About these data: all values are estimated by a machine-learned model of the named method and are neither calculated nor measured. Some random noise has been added.

If ML-predicted DFT (r2SCAN) is used for the S_Si substitutional defect where zirconium monosilicide meets silicon(110) (remark: an idealized interface), the resulting segregation energy per dopant atom is -2.60 eV.
The ML-predicted hybrid DFT (HSE06) result for the complex binding energy for neutral pair from neutral constituents (energy cost of separating the pair) of C on O's site next to interstitial Co in rutile SnO2 (P42/mnm) is 3.1 eV.
For interstitial Ti next to interstitial Zr in 2H-WSe2 (P63/mmc), the pair binding energy (neutral defects, positive if bound) at the ML-predicted hybrid DFT (HSE06) level of theory is 1.2 eV.
Modelling Fe at an interstitial site held at the vacancy-centred N2V cluster in diamond cubic Si (Fd-3m) (remark: all defects neutral) with ML-predicted hybrid DFT (HSE06), one finds that the interstitial-to-cluster binding energy is 1.4 eV.
[ML-predicted hybrid DFT (HSE06)] The defect binding energy (pair and separate parts all uncharged, positive means bound) for Ta occupying one W site immediately neighbouring S on the Se sublattice in 1L-WSe2 is about 0.57 eV.
For reference, the ML-predicted DFT (r2SCAN) relaxed work of separation for 4H-type silicon carbide (11-20) coated with Al3Sc(111), with F at 1/2 monolayer coverage at the boundary (remark: not checked against measurements) is 1.4 J m-2.
Density functional theory with ML-predicted r²SCAN+rVV10 puts the interfacial work of separation (both surfaces relaxed, impurity retained by the one that binds it more strongly) for copper(111) deposited over 1.0e15 C atoms per square centimetre on magnesium fluoride (110) (remark: this method failed a lab check: a work of adhesion's change between two substrates) at 0.33 J m-2.
Going by ML-predicted DFT (r2SCAN), the work of separation (relaxed, with the impurity staying on whichever surface gives the lower energy) for the molybdenum(110)/TiO2-terminated strontium titanate (001) stack with C at an areal density of 4.9 nm^-2 between the layers (remark: not checked against measurements) should be 0.9 J m-2.
Within ML-predicted hybrid DFT (HSE06), the binding energy (positive if they attract) (between neutral defects) for the Liᵢ–Sb(P) center in InP comes to 0.01 eV.
